Crystal & Symmetry & Case & Functional & Remark & Result \\
\hline
In0.625Al0.375As0.375P0.625/In0.8125Al0.0625Ga0.125As0.5P0.5 heterojunction (substrate: GaAs(110)) & - & - & ML-HSE06+SOC & this method failed a lab check & electron barrier from the first layer into the second -0.3 eV \\
Cs2MgSnSe4 & I-42m & - & ML-HSE & - & electronic permittivity 4.4 \\
K0.5Ag0.5SbO3/KTa0.25Nb0.75O3 heterojunction (substrate: YInO3(001)) & - & - & an ML model of a dielectric-dependent hybrid+SOC & this method failed a lab check & hole barrier from the first layer into the second 0.4 eV \\
Ag1 Ga1 P4 Si2 & I-4, tetragonal & - & ML-r²SCAN+rVV10 & - & hole mass 0.5 m_e \\
non-crystalline TiO2/Al2O3-doped SiO2 (9.7 mol% TiO2 and 8.1 mol% Al2O3) & - & - & ML-r²SCAN with HSE06's shift & a learned potential made the glass; this method failed a lab check & estimated Tauc gap 4.7 eV \\
Rh4 Sc1 Zn8 & I4/mmm, tetragonal & - & ML-r²SCAN & - & plasma frequency 4.9 eV \\
Ge1 Nb1 Pd1 & Pnma, orthorhombic & (112)-oriented surface & an ML model of the study of adsorption in HSE06 (starting from r²SCAN's structures) & - & adsorption energy of CO by HSE06 -1.6 eV \\
O1 Tc1 V1 & P4/nmm, tetragonal & - & ML-r²SCAN & - & shear modulus 122 GPa \\
As1 O2 Tl1 & Pbcm, orthorhombic & - & ML-r²SCAN and r²SCAN+rVV10 & - & static permittivity 16 \\
RuAl(110) contact to 1L-MoS2 & - & - & ML-r²SCAN+rVV10 & - & unrelaxed work of separation 1.6 J/m² \\
zirconium & P6/mmm, hexagonal & Ru at infinite dilution & ML-r²SCAN & - & heat of solution from its element 0.3 eV \\
C6H10O6 & P4mm, tetragonal & - & ML-GW (G0W0@r²SCAN) & - & estimated band gap 8.7 eV \\